Surrogate-model predictions

InGaZnO4 (P2/m), empty O lattice site and the Ag_Zn substitutional defect side by side, an ordered alloy by surrogate HSE06 => binding energy with the Fermi level at the valence band's top 0.07 eV
SiGe, ordered as zinc blende (the real alloy is random), S on Ge's site next to interstitial F by ML-estimated HSE06 => binding energy at E_F = the valence band's top 0.49 eV
HfZrO4 (Pc), substitutional strontium on the hafnium sublattice paired with titanium replacing a hafnium atom, an ordered alloy by ML-HSE06 => energy gain upon Sr_Hf(-2) + Ti_Hf(0) → Sr_Hf–Ti_Hf(-2) 0.35 eV
wurtzite ZnO, nearest-neighbor pair of Y replacing a Zn atom and Si replacing a Zn atom by ML-predicted HSE06 => binding energy at E_F = the valence band's top -0.87 eV
zinc-blende GaP, substitutional zinc on the gallium sublattice next to a zirconium atom occupying a gallium site by estimated HSE06 => charge-conserving binding energy for Zn_Ga(-1) + Zr_Ga(0) → Zn_Ga–Zr_Ga(-1) 0.11 eV
4H-SiC, H at an interstitial site immediately neighbouring the Ge_Si substitutional defect by surrogate HSE06 => pair binding energy for a Fermi level at mid-gap 0.14 eV
quartz (SiO2) (P3221), nearest-neighbour pair of Li occupying one Si site and the N-on-O substitution by surrogate HSE06 => binding energy (positive if they attract) (Li_Si(-1) + N_O(0) → Li_Si–N_O(-1)) 2.65 eV
β-Ga2O3, nearest-neighbour pair of one Ti atom in place of a host Ga atom and La on the Ga sublattice by estimated HSE06 => binding energy with pair and constituents neutral 0.05 eV
baddeleyite-type hafnium dioxide, complex of a vanadium interstitial defect and a substitutional B impurity at the Hf site by ML-predicted HSE => pairing energy for (B_Hf-vanadium_i)^+ from B_Hf^- + vanadium_i^2+ (energy cost of separating the pair) 2.15 eV
zircon-type HfSiO4, nearest-neighbor pair of substitutional zirconium on the hafnium sublattice and a strontium atom occupying a silicon site by ML-predicted HSE06 => binding energy (positive if they attract) (Sr_Si(+3) + Zr_Hf(0) → Sr_Si–Zr_Hf(+3)) 0.12 eV
β-Si3N4, carbon in place of one silicon atom next to a potassium atom occupying a silicon site by estimated HSE06 => binding energy (positive if they attract) (C_Si(+1) + K_Si(+1) → C_Si–K_Si(+2)) 1.91 eV
rhombohedral LaAlO3, nearest-neighbour configuration of the Zr-on-Al substitution and the Cl-on-O substitution by surrogate HSE06 => complex binding energy, Cl_O(+1) + Zr_Al(+1) → Cl_O–Zr_Al(+2) -0.12 eV
bixbyite Y2O3, one Sr atom in place of a host Y atom paired with the Sn-on-Y substitution at nearest-neighbour distance by surrogate HSE06 => fixed-charge binding energy (q = +1) 0.43 eV
germanium, As on Ge's site next to interstitial Be by surrogate HSE06 => binding energy when E_F lies at the valence band's top -0.35 eV
diamond (C), substitutional Cl on the C site and substitutional H on the C site on neighbouring sites by ML-predicted HSE06 => binding energy (positive if they attract) (Fermi level at mid-gap) 5.65 eV
theta-Al2O3, lanthanum substituting for aluminum next to a V_O vacancy by ML-estimated HSE06 => binding energy for all-neutral constituents 0.95 eV
α-SnO, S substituting for O beside Hf in place of one Sn atom by surrogate HSE06 => energy released by the reaction Hf_Sn(0) + S_O(0) → Hf_Sn–S_O(0) -0.04 eV
zircon, ZrSiO4, Te in place of one O atom paired with a Cu atom at an interstitial site by estimated HSE06 => binding energy (positive if they attract) (Te_O(+2) + Cu_i(+2) → Te_O–Cu_i(+4)) -0.82 eV
cassiterite (SnO2), Fe_Sn substitutional defect next to the O vacancy by estimated HSE06 => complex binding energy for total charge +2 0.45 eV
2H-AlN, Fe on Al's site next to a vacancy of N by ML-HSE06 => complex binding energy for total charge +2 0.76 eV
zinc-blende GaAs, interstitial N and Si substituting for Ga side by side by estimated HSE06 => binding energy (Fermi level at mid-gap) 0.93 eV
cuprite Cu2O, Ga substituting for Cu as a nearest neighbour of Cl substituting for O by ML-estimated HSE06 => binding energy (positive if they attract) (Cl_O(+1) + Ga_Cu(0) → Cl_O–Ga_Cu(+1)) 0.75 eV
monoclinic ZrO2 (P21/c), La replacing a Zr atom next to Na replacing a Zr atom by ML-estimated HSE06 => pair binding energy at total charge -4 -0.33 eV
tetragonal SrTiO3, extra, interstitial Cu atom beside Lu at a Ti site by estimated HSE06 => energy gain upon Lu_Ti(-1) + Cu_i(+3) → Lu_Ti–Cu_i(+2) 0.16 eV
c-BN, 1NN complex of Sb occupying one B site with a single Sn atom replacing B by ML-HSE06 => fixed-charge binding energy (q = -1) 1.27 eV
hexagonal La2O3, one Hf atom in place of a host La atom adjacent to the Hf-on-La substitution by ML-predicted HSE06 => binding energy (positive if they attract) (Hf_La(-1) + Hf_La(-1) → Hf_La–Hf_La(-2)) 0.34 eV
Si-I, single Sb atom replacing Si immediately neighbouring interstitial Cr by surrogate HSE06 => defect-pair binding energy for Sb_Si(+1) + Cr_i(+1) → Sb_Si–Cr_i(+2) -0.36 eV
zinc-blende ZnS, Ti occupying one Zn site and an extra H atom between lattice sites on neighbouring sites by estimated HSE06 => binding energy (positive if they attract) (Ti_Zn(+1) + H_i(+1) → Ti_Zn–H_i(+2)) -0.3 eV
zinc-blende ZnTe, C on Te's site next to interstitial H by surrogate HSE06 => binding energy evaluated at the valence band's top 1.48 eV
bixbyite In2O3, complex of Mg on the In site and a Mn atom occupying an In site by ML-estimated HSE06 => Fermi-level-dependent binding energy at the conduction band's bottom 0.03 eV
bulk 2H-WSe2, complex of substitutional F on the Se sublattice and Te on the Se site by estimated HSE06 => binding energy for all-neutral constituents 0.23 eV
wurtzite GaN, first-neighbour pair formed by Lu occupying one Ga site and one Mn atom in place of a host Ga atom by estimated HSE06 => binding energy for E_F pinned at mid-gap 0.22 eV